README: all listed values are machine-learned estimates of what the stated method would give and should not be cited as calculations or measurements. Some random noise has been added.

In the case of an interstitial Co atom trapped by the B3V complex in diamond-cubic germanium (Fd$\bar{3}$m), the capture energy (drop in energy on adding one neutral interstitial to the neutral cluster) from ML-predicted HSE06 is 3.1 eV.
Turning to the F interstitial trapped by the vacancy-dopant cluster AsV in diamond-cubic Ge, the ML-predicted HSE06 interstitial trapping energy (energy before capture minus energy after, neutral charge states throughout) amounts to about 1.73 eV.
With the ML-predicted HSE06 functional, the binding energy (positive if they attract) (between neutral defects) for a substitutional Sn atom neighboring a Cr interstitial in diamond-cubic germanium works out to 0.4 eV.
If ML-predicted HSE06 is used for F on Si's site next to interstitial Mn in zinc-blende SiGe (F-43m, an ordered alloy), the resulting association energy (neutral defects, > 0 is attractive) is 2.4 eV.
Estimated binding energy E$_b$ (energy released on pairing) for neutral pair from neutral constituents for a pair made of a substitutional Mo impurity and a Mn interstitial in α-Ge (ML-predicted HSE06): 2.3 eV.
Based on ML-predicted HSE06, the pair binding energy (> 0 is attractive) for neutral pair from neutral constituents for N on Si's site next to interstitial Ta in diamond cubic Si (Fd-3m) is estimated at 1.8 eV.
The ML-predicted HSE06 result for the E_b (neutral defects, isolated defects minus complex) of a complex of a P-on-Si substitution and an O interstitial defect in zincblende SiGe (an ordered alloy) is about 0.6 eV.
Within the ML-predicted HSE06 approximation, the interstitial trapping energy (energy before capture minus energy after, neutral charge states throughout) for one Cl atom in an interstitial position trapped by a complex of one vacancy and three Te on adjoining lattice sites in diamond cubic Si (Fd-3m) takes the value 2.57 eV.
The short answer is that the ML-predicted HSE06 interstitial binding energy (relative to the existing neutral cluster and a distant neutral interstitial, positive if bound) for the defect in elemental silicon-I made by adding a single Hf interstitial to a vacant site bordered by three Sn in substitutional positions is 1.6 eV.
For a system consisting of the Ag_Ge–N_i pair in Ge, the ML-predicted HSE06 binding energy Eb for neutral defects (positive if bound) is 0.79 eV.
The E_bind (neutral defects, > 0 is attractive) for a complex of a substitutional Te impurity and the Cu interstitial (Te(Si)–Cu(i)) in diamond cubic Si (#227), according to ML-predicted HSE06, is -0.13 eV.
Note on the Re_Si-Agᵢ complex in zinc-blende Si₀.₅Ge₀.₅ (chemically ordered alloy): binding energy E_b for neutral defects (positive means attraction) with ML-predicted HSE06 is about 1.7 eV.
Turning to Sr on Ge's site next to interstitial Cl in diamond-cubic Ge (Fd-3m), the ML-predicted HSE06 binding energy (positive means attraction) for neutral defects amounts to about 2.1 eV.
In the ML-predicted HSE06 description of the H interstitial attached to the dopant-decorated vacancy In4V in diamond-cubic Ge (Fd-3m) (remark: all defects neutral), the incremental interstitial binding energy is 1.1 eV.
The entry for a complex of a vanadium-on-Si substitution and a Ni-on-Ge substitution in zinc-blende Si0.5Ge0.5 (an ordered alloy) records the ML-predicted HSE06 binding energy (positive if they attract) (between neutral defects) as about 1.71 eV.
